{"compound": "Ca4SnTe5", "space_group": "No. 87", "method": "ML-vdW-DF-cx", "predicted band gap [eV]": 1.22}